## ordered In<sub>0.5</sub>Ga<sub>0.5</sub>N (I-42d, #122), Mg<sub>In</sub>
ML-r2SCAN with HSE06 band edges results
remark: further charges may be stable
trap level E<sub>t</sub> − E<sub>v</sub> (0/-1): 0.1 eV

## InPO4 (Cmcm), Mg on In's site
ML-r2SCAN with HSE06 band edges results
remark: further charges may be stable
trap level E<sub>t</sub> − E<sub>v</sub> (0/-1): 1.4 eV

## GaTe (P63/mmc), F on Te's site
ML-HSE06 results
remark: further charges may be stable
trap level E<sub>t</sub> − E<sub>v</sub> (0/-1): 0.2 eV

## CsNb<sub>3</sub>O<sub>8</sub> (Cmcm, #63), Sc<sub>Nb</sub>
ML-r2SCAN with HSE06 band edges results
remark: further charges may be stable
trap level E<sub>t</sub> − E<sub>v</sub> (0/-1): 1.6 eV

## TaVO3F4 (Pm), interstitial F
ML-HSE06 results
remark: further charges may be stable
trap level E<sub>t</sub> − E<sub>v</sub> (0/-1): 2.3 eV

## Sr5Ge2Se6 (C2/c), interstitial Se
ML-r2SCAN with HSE06 band edges results
remark: further charges may be stable
trap level E<sub>t</sub> − E<sub>v</sub> (0/-1): 1.1 eV

## FrCaTeP<sub>2</sub>O<sub>9</sub> (P2<sub>1</sub>, #4), V<sub>Fr</sub>
ML-HSE06 results
remark: further charges may be stable
trap level E<sub>t</sub> − E<sub>v</sub> (0/-1): 0.5 eV

## Cu<sub>2</sub>Ga<sub>2</sub>TeS<sub>3</sub> (C2, #5), Se<sub>S</sub>
ML-DD-RSH-CAM results
remark: further charges may be stable
trap level E<sub>t</sub> − E<sub>v</sub> (0/-1): 2.2 eV

## Sb<sub>2</sub>Se<sub>3</sub> (C2/m, #12), O<sub>Sb</sub>
ML-r2SCAN+rVV10 with HSE06 band edges results
remark: further charges may be stable
trap level E<sub>t</sub> − E<sub>v</sub> (0/-1): 0.1 eV

## Li<sub>2</sub>Ga<sub>2</sub>Se<sub>3</sub>S (C2, #5), V<sub>Li</sub>
ML-HSE06 results
remark: further charges may be stable
trap level E<sub>t</sub> − E<sub>v</sub> (0/-1): 0.5 eV

## Be<sub>2</sub>SiO<sub>4</sub> (Cmc2<sub>1</sub>, #36), Cu<sub>Be</sub>
ML-DD-RSH-CAM results
remark: further charges may be stable
trap level E<sub>t</sub> − E<sub>v</sub> (0/-1): 5.7 eV

## In2TeO5 (Pnma), In on Te's site
ML-r2SCAN with HSE06 band edges results
remark: further charges may be stable
trap level E<sub>t</sub> − E<sub>v</sub> (0/-1): 1.3 eV

## Mg3ZnO4 (Pmmm), Li on Mg's site
ML-r2SCAN with HSE06 band edges results
remark: further charges may be stable
trap level E<sub>t</sub> − E<sub>v</sub> (0/-1): 0.8 eV

## Ag2CdSnTe4 (I-42m), Ag vacancy
ML-HSE06 results
remark: further charges may be stable
trap level E<sub>t</sub> − E<sub>v</sub> (0/-1): 0.0 eV

## La<sub>2</sub>GaN<sub>3</sub> (C2/c, #15), Mg<sub>Ga</sub>
ML-r2SCAN with HSE06 band edges results
remark: further charges may be stable
trap level E<sub>t</sub> − E<sub>v</sub> (0/-1): 0.2 eV

## Ge2TeSe (R3m), Sn on Ge's site
ML-HSE06 results
remark: further charges may be stable
trap level E<sub>t</sub> − E<sub>v</sub> (0/-1): 0.2 eV

## WMgS<sub>4</sub> (P-6m2, #187), S<sub>W</sub>
ML-DD-RSH-CAM results
remark: further charges may be stable
trap level E<sub>t</sub> − E<sub>v</sub> (0/-1): 1.2 eV

## SrLuTlSi<sub>3</sub>O<sub>10</sub> (P-1, #2), Cr<sub>Lu</sub>
ML-HSE06 results
remark: further charges may be stable
trap level E<sub>t</sub> − E<sub>v</sub> (0/-1): 3.5 eV

## Nd<sub>3</sub>S<sub>4</sub>O<sub>16</sub>F (P-1, #2), Mg<sub>Nd</sub>
ML-HSE06 results
remark: further charges may be stable; 4f levels left out
trap level E<sub>t</sub> − E<sub>v</sub> (0/-1): 0.9 eV

## CaSi(BO<sub>3</sub>)<sub>2</sub> (R-3, #148), Ru<sub>Ca</sub>
ML-DD-RSH-CAM results
remark: further charges may be stable
trap level E<sub>t</sub> − E<sub>v</sub> (0/-1): 7.8 eV

## Sr(NO3)2 (Pa-3), F on O's site
ML-DD-RSH-CAM results
remark: further charges may be stable
trap level E<sub>t</sub> − E<sub>v</sub> (0/-1): 5.0 eV

## AgCuCdSiS<sub>4</sub> (Pc, #7), V<sub>Cd</sub>
ML-r2SCAN+rVV10 with HSE06 band edges results
remark: further charges may be stable
trap level E<sub>t</sub> − E<sub>v</sub> (0/-1): 0.2 eV

## C6H7NO6S2 (P-1), O vacancy
ML-DD-RSH-CAM results
remark: further charges may be stable
trap level E<sub>t</sub> − E<sub>v</sub> (0/-1): 5.3 eV

## ZnO (F-43m, #216), Li<sub>Zn</sub>
ML-DD-RSH-CAM results
remark: further charges may be stable
trap level E<sub>t</sub> − E<sub>v</sub> (0/-1): 1.2 eV